A fitted model's guesses (not simulated directly).

According to ML-r²SCAN+rVV10, ZrSiTe/1L BiOBr has an energy per unit area to separate the interface into unrelaxed slabs of 0.21 J m⁻².
According to ML-r²SCAN+rVV10, Pb(111)/1L MoSi$_{2}$N$_{4}$ has an energy per unit area to separate the interface into unrelaxed slabs of 0.32 J m⁻².
At the ML-r²SCAN+rVV10 level, Ta$_{2}$Se/1L HfS$_{2}$ shows an energy per unit area to separate the interface into unrelaxed slabs of 0.38 J m⁻².
According to ML-r²SCAN+rVV10, monolayer α-In2Se3 (tetrahedral In down) on V(110) has an energy per unit area to separate the interface into unrelaxed slabs of 5.72 J m⁻².
At the ML-r²SCAN+rVV10 level, AuIn$_{2}$(111)/1L ZrNCl shows an energy per unit area to separate the interface into unrelaxed slabs of 0.29 J m⁻².
At the ML-r²SCAN+rVV10 level, Mg(10$\bar{1}$0)/1L GaTe shows an energy per unit area to separate the interface into unrelaxed slabs of 0.32 J m⁻².
According to ML-r²SCAN+rVV10, monolayer GeS on Y(10-10) has an energy per unit area to separate the interface into unrelaxed slabs of 5.11 J m⁻².
According to ML-r²SCAN+rVV10, Au(111)/1L Bi$_{2}$Se$_{3}$ has an energy per unit area to separate the interface into unrelaxed slabs of 0.64 J m⁻².